Estimates for ideal, clean interfaces

{"compound": "P63/mmc Tm(10-10)/Ia-3 Ho2O3(110) junction", "method": "ML-predicted r2SCAN+rVV10", "remark": "this method failed a lab check: work of separation", "interface separation energy [J/m²]": 2.8}
{"compound": "I4/m Ta4N5(100)/I4/mcm Hf2Si(001) junction", "method": "ML-predicted r2SCAN+rVV10", "interface separation energy [J/m²]": 3.9}
{"compound": "R-3m Sr3V2O8(01-12)/R-3c LaAlO3(10-14) junction", "method": "ML-predicted r2SCAN+rVV10", "interface separation energy [J/m²]": 1.2}
{"compound": "Pm-3m KMgF3(100) on P-4m2 AlGaAs2(100) [zincblende (110)]", "method": "ML-predicted r2SCAN+rVV10", "interface separation energy [J/m²]": 0.4}
{"compound": "Al3Sc(111) on LiAlO2(100) (γ-LiAlO2 structure)", "method": "ML-predicted r2SCAN+rVV10", "remark": "this method failed a lab check: a work of adhesion's change between two substrates", "work of interfacial separation per unit area [J/m²]": 0.8}
{"compound": "P6/mmm YB2(10-10) on P-6m2 WC(11-20)", "method": "ML-predicted r2SCAN+rVV10", "interface separation energy [J/m²]": 5.2}
{"compound": "Na(110)/W5Si3(101)", "method": "ML-predicted r2SCAN+rVV10", "remark": "this method has passed no lab check, and failed one on pairs that react", "work of interfacial separation per unit area [J/m²]": 1.5}
{"compound": "P-3m1 SrMg2As2(0001)/Fm-3m SrCl2(111) junction", "method": "ML-predicted r2SCAN+rVV10", "interface separation energy [J/m²]": 0.3}
{"compound": "Fd-3m YNi2(100)/Pm-3m LiTl(100) junction", "method": "ML-predicted r2SCAN+rVV10", "interface separation energy [J/m²]": 2.1}
{"compound": "F-43m SiC(110)/Fm-3m CsF(100) junction", "method": "ML-predicted r2SCAN+rVV10", "interface separation energy [J/m²]": 0.9}
{"compound": "Im-3m W(110) on Pca21 HfO2(100)", "method": "ML-predicted r2SCAN+rVV10", "remark": "this method failed a lab check: work of separation", "interface separation energy [J/m²]": 2.2}
{"compound": "Ir(001)/AlF3(01−12)", "method": "ML-predicted r2SCAN+rVV10", "remark": "this method failed a lab check: a work of adhesion's change between two substrates", "work of interfacial separation per unit area [J/m²]": 0.4}
{"compound": "P6/mmm YSi2(10-10)/P63/mmc C(0001) junction", "method": "ML-predicted r2SCAN+rVV10", "interface separation energy [J/m²]": 0.3}
{"compound": "Cmc21 HfGeTe4(010)/P63/mmc Sc2O2S(0001) junction", "method": "ML-predicted r2SCAN+rVV10", "interface separation energy [J/m²]": 0.2}
{"compound": "I4/mmm SrGa4(101)/I41/amd Sn(101) junction", "method": "ML-predicted r2SCAN+rVV10", "interface separation energy [J/m²]": 1.2}
{"compound": "I41/amd Mo2N(101)/P42/mnm TaO2(100) junction", "method": "ML-predicted r2SCAN+rVV10", "interface separation energy [J/m²]": 2.5}
{"compound": "Pm-3m TmAu(110)/Im-3m Ta(110) junction", "method": "ML-predicted r2SCAN+rVV10", "interface separation energy [J/m²]": 3.3}
{"compound": "Pbam Pb3O4(100)/Pnma LaYO3(100) junction", "method": "ML-predicted r2SCAN+rVV10", "interface separation energy [J/m²]": 1.1}
{"compound": "Fm-3m RbBr(100)/Pnma P2O5(100) junction", "method": "ML-predicted r2SCAN+rVV10", "interface separation energy [J/m²]": 0.2}
{"compound": "Fm-3m HfB12(100) on Fd-3m LaRh2(110)", "method": "ML-predicted r2SCAN+rVV10", "interface separation energy [J/m²]": 3.8}
{"compound": "I4/mmm MoSi2(001) on R-3m Th3N4(0001)", "method": "ML-predicted r2SCAN+rVV10", "remark": "this method failed a lab check: work of separation", "interface separation energy [J/m²]": 2.3}
{"compound": "P3121 Te(10-10)/P-3m1 TiS2(0001) junction", "method": "ML-predicted r2SCAN+rVV10", "interface separation energy [J/m²]": 0.3}
{"compound": "Cmcm ScGe2(001)/P-3m1 Sm2O2S(01-11) junction", "method": "ML-predicted r2SCAN+rVV10", "remark": "this method failed a lab check: work of separation", "interface separation energy [J/m²]": 1.2}
{"compound": "C2/m Ta2Te3(20-1)/I41/amd SrCu2O2(100) junction", "method": "ML-predicted r2SCAN+rVV10", "remark": "this method failed a lab check: work of separation", "interface separation energy [J/m²]": 0.7}
{"compound": "Pm-3m TbHg(100)/Fd-3m LaNi2(111) junction", "method": "ML-predicted r2SCAN+rVV10", "interface separation energy [J/m²]": 2.7}
{"compound": "I4/mmm Ba2SnO4(001) on F-43m VFeSb(100)", "method": "ML-predicted r2SCAN+rVV10", "interface separation energy [J/m²]": 1.5}
{"compound": "Fm-3m HfB12(111)/R-3c LaAlO3(0001) junction", "method": "ML-predicted r2SCAN+rVV10", "remark": "this method failed a lab check: work of separation", "interface separation energy [J/m²]": 1.5}
{"compound": "P63/mmc Hf(10-11)/Pnnm FeAs2(010) junction", "method": "ML-predicted r2SCAN+rVV10", "remark": "this method failed a lab check: work of separation", "interface separation energy [J/m²]": 3.3}
{"compound": "P63mc CdS(0001)A on P-3m1 La2O2Se(0001)", "method": "ML-predicted r2SCAN+rVV10", "interface separation energy [J/m²]": 0.9}
{"compound": "P63/mmc GaS(0001)/P3121 GaAsO4(0001) junction", "method": "ML-predicted r2SCAN+rVV10", "interface separation energy [J/m²]": 0.3}
{"compound": "Pnnm CrB4(101) on Cmcm Pd3Te2(010)", "method": "ML-predicted r2SCAN+rVV10", "interface separation energy [J/m²]": 2.4}
{"compound": "P63/mcm Zr5Si3(0001)/F-43m AlAs(111)B junction", "method": "ML-predicted r2SCAN+rVV10", "remark": "this method failed a lab check: work of separation", "interface separation energy [J/m²]": 2.6}